Estimated by a model fitted to DFT

ML-predicted r2SCAN+rVV10 gives P-6m2 ZrTe(10-10) on F-43m ZnTe(110) (remark: this method failed a lab check: work of separation) a work per unit area to separate the interface into two free surfaces of 0.2 J/m².

ML-predicted r2SCAN+rVV10 gives Pm-3m CoAl(110) on Fd-3m Mg2GeO4(110) (remark: this method failed a lab check: work of separation) a work per unit area to separate the interface into two free surfaces of 2 J/m².

ML-predicted r2SCAN+rVV10 predicts that the interface between Hf (0001) and NbN (001) (remark: this method has passed no lab check, and failed one on pairs that react) has a reversible work per unit area to separate the interface into two free surfaces of 3.1 J/m².

ML-predicted r2SCAN+rVV10 predicts that the interface between La (111) and Li$_{3}$PO$_{4}$ (110) (remark: this method failed a lab check: a work of adhesion's change between two substrates) has a reversible work per unit area to separate the interface into two free surfaces of 0.7 J/m².

ML-predicted r2SCAN+rVV10 gives the interface between Al (001) and C-terminated W$_{2}$C (110) (remark: this method has passed no lab check, and failed one on pairs that react) a reversible work per unit area to separate the interface into two free surfaces of 2.7 J/m².

ML-predicted r2SCAN+rVV10 predicts that LiAlGe (110) on a ZnCl$_{2}$ (010) substrate has a work per unit area to separate the interface into two free surfaces of 1 J/m².

ML-predicted r2SCAN+rVV10 predicts that MoB$_{2}$ (10$\bar{1}$4) on a Na$_{2}$PtO$_{2}$ (011) substrate (remark: this method failed a lab check: work of separation) has a work per unit area to separate the interface into two free surfaces of 1 J/m².

ML-predicted r2SCAN+rVV10 gives Pmn21 WTe2(001) on 4H SiC(10-10) (remark: this method failed a lab check: work of separation) a work per unit area to separate the interface into two free surfaces of 0.5 J/m².

ML-predicted r2SCAN+rVV10 gives Im-3m Na(110) on I41/amd ScVO4(101) (remark: this method failed a lab check: work of separation) a work per unit area to separate the interface into two free surfaces of 1.3 J/m².

ML-predicted r2SCAN+rVV10 gives ZnAl$_{2}$O$_{4}$ (100) on a Sb$_{2}$Se$_{3}$ (100) substrate a work per unit area to separate the interface into two free surfaces of 0.6 J/m².

ML-predicted r2SCAN+rVV10 predicts that NdSF (001) on a RbBr (100) substrate has a work per unit area to separate the interface into two free surfaces of 0.2 J/m².

ML-predicted r2SCAN+rVV10 gives YSi (010) on a Dy$_{2}$O$_{2}$Te (101) substrate (remark: this method failed a lab check: work of separation) a work per unit area to separate the interface into two free surfaces of 1.4 J/m².

ML-predicted r2SCAN+rVV10 predicts that Cmcm ZrSi2(021) on Cmcm ScGe(010) has a work per unit area to separate the interface into two free surfaces of 2 J/m².

ML-predicted r2SCAN+rVV10 predicts that YPt$_{2}$ (100) on a GaAs (110) substrate (remark: this method failed a lab check: work of separation) has a work per unit area to separate the interface into two free surfaces of 1.9 J/m².

ML-predicted r2SCAN+rVV10 gives P4/nmm ZrSiS(001) on P4/nmm LaOF(100) (remark: this method failed a lab check: work of separation) a work per unit area to separate the interface into two free surfaces of 0.5 J/m².

ML-predicted r2SCAN+rVV10 predicts that Ti$_{3}$Se$_{4}$ (11$\bar{2}$0) on a Ta$_{4}$N$_{5}$ (100) substrate has a work per unit area to separate the interface into two free surfaces of 1.4 J/m².

ML-predicted r2SCAN+rVV10 gives Ba(110) on AlN(10−10) (wurtzite structure) (remark: this method failed its lab check) a reversible work per unit area to separate the interface into two free surfaces of 1.6 J/m².

ML-predicted r2SCAN+rVV10 predicts that Cu3Au(111) on LiYF4(101) (scheelite structure) (remark: this method failed a lab check: a work of adhesion's change between two substrates) has a reversible work per unit area to separate the interface into two free surfaces of 0.4 J/m².

ML-predicted r2SCAN+rVV10 gives P-3m1 hafnium ditelluride (0001) on a Fm-3m rubidium hexachloroplatinate (111) substrate (remark: this method failed a lab check: work of separation) a work per unit area to separate the interface into two free surfaces of 0.2 J/m².

ML-predicted r2SCAN+rVV10 gives NdHg (111) on a Pa (110) substrate a work per unit area to separate the interface into two free surfaces of 2.6 J/m².

ML-predicted r2SCAN+rVV10 predicts that BiFeO$_{3}$ (11$\bar{2}$0) on a GaP (110) substrate has a work per unit area to separate the interface into two free surfaces of 1.6 J/m².

ML-predicted r2SCAN+rVV10 predicts that HfRu (100) on a Mo$_{3}$Al$_{2}$C (100) substrate has a work per unit area to separate the interface into two free surfaces of 4.9 J/m².

ML-predicted r2SCAN+rVV10 gives the interface between Mg (0001) and Mo$_{2}$N (101) (remark: this method has passed no lab check, and failed one on pairs that react) a reversible work per unit area to separate the interface into two free surfaces of 2.5 J/m².

ML-predicted r2SCAN+rVV10 gives CoB (110) on an Al$_{2}$TiO$_{5}$ (010) substrate (remark: this method failed a lab check: work of separation) a work per unit area to separate the interface into two free surfaces of 1.4 J/m².